According to ML-r²SCANh, rhombohedral La1 Lu1 O3 (space group R-3) has an optical dielectric constant of 3.91. At the ML-HSE06, on the structure from r²SCAN+U level, triclinic Al6 Fe1 Na8 O16 Y1 (space group P-1) shows an optical dielectric constant of 2.69. At the ML-HSE06 hybrid DFT level, tetragonal Ga2 Mo1 O6 (space group P4_2/mnm) shows an optical dielectric constant of 5.37. At the ML-HSE06 hybrid DFT level, orthorhombic Hf2 La2 O7 (space group Cmc2_1) shows an optical dielectric constant of 4.07. At the ML-HSE06 hybrid DFT level, tetragonal spinel Mn2FeO4 shows an optical dielectric constant of 5.16. At the ML-HSE06 hybrid DFT level, tetragonal O5 Sc2 Ti1 (space group I4_1/amd) shows an optical dielectric constant of 3.99. At the ML-r²SCAN and r²SCAN+rVV10 level, ZrW2O8 (space group P-3m1) shows an optical dielectric constant of 3.62. At the ML-r²SCAN+U and HSE06 level, orthorhombic O3 Zr2 (space group Pnma) shows an optical dielectric constant of 10.3. At the ML-HSE06, on the structure from r²SCAN+rVV10 level, SbPO3 (space group P3m1) shows a high-frequency dielectric constant (HSE06) of 3.57. According to ML-r²SCAN+U and HSE06, monoclinic Ca5 Ge1 O6 (space group C2/m) has an optical dielectric constant of 3.93. At the ML-r2SCAN meta-GGA level, orthorhombic N1 O1 Ta1 (space group Cmcm) shows an optical dielectric constant calculated with r2SCAN of 6.86. According to ML-r²SCANh, Ti4Si7SnN16 (space group C2/m) has an optical dielectric constant of 5.88. At the ML-r2SCAN meta-GGA level, MgCaGeSe2S2 (space group P1) shows an optical dielectric constant of 5.32. At the ML-HSE06 hybrid DFT level, BBi2O4Br (space group R-3m) shows an optical dielectric constant of 4.94. At the ML-HSE06 hybrid DFT level, orthorhombic Ca1 O7 Sr3 (space group Pnma) shows an optical dielectric constant of 3.02. According to ML-HSE06 hybrid DFT, rhombohedral O6 Sr4 Zr1 (space group R-3c) has an optical dielectric constant of 3.59.